Calculated results with some random noise added

Q: What does approximate HSE06 give for In_Al–V_Al pair [-3] in Al2O3 (space group C2/m) (θ-phase)?
A: The migration barrier (along [0 1 0]) is 3.31 eV.

Q: What does approximate HSE06 give for Al on Ga's site next to Be on Ga's site in β-Ga2O3?
A: The (+1/0) level measured from the valence band maximum is 1.03 eV.

Q: What does approximate HSE06 give for the Mg_B-V_N pair in bulk hexagonal BN?
A: The binding energy (positive if they attract) (Fermi level at mid-gap) is 4.88 eV.

Q: What does approximate HSE06 give for niobium on the hafnium site next to a Sn_Hf substitution in m-HfO2?
A: The complex binding energy, Nb_Hf(0) + Sn_Hf(-2) → Nb_Hf–Sn_Hf(-2) is -0.26 eV.

Task: estimate the approximate HSE06 result for F substituting for O immediately neighbouring a single Zr vacancy in monoclinic ZrO2 (remark: the host may rearrange around F_O–v_Zr(+1); F_O–v_Zr can rearrange into a lower defect; the host may rearrange around v_Zr(0); v_Zr can rearrange into a lower defect).
Answer: binding energy evaluated at the host's own trapped hole's level 0.38 eV

Q: What does approximate HSE06 give for one Be atom in place of a host Si atom as a nearest neighbour of P on the C sublattice in 4H-SiC?
A: The 0/-1 thermodynamic level (from VBM) is 0.4 eV.

Task: estimate the approximate HSE06 result for a boron atom occupying a gallium site paired with cadmium at a gallium site in hexagonal GaN.
Answer: binding energy (positive if they attract) (B_Ga(+1) + Cd_Ga(0) → B_Ga–Cd_Ga(+1)) 0.93 eV

Q: What does approximate HSE06 give for Be occupying one Al site directly beside a single N vacancy in wurtzite AlN (space group P63mc) (remark: at or just beyond a band edge in HSE06)?
A: The transition level above valence band (-1/-2) is 5.59 eV.

Q: What does approximate HSE06 give for Bi on Si's site next to Bi on Si's site in silicon?
A: The binding energy of the +1 complex is -0.3 eV.

Q: What does approximate HSE06 give for an interstitial O atom adjacent to substitutional Si on the La site in hexagonal La2O3 (space group P-3m1)?
A: The thermodynamic +2/+1 level above the valence band is 1.03 eV.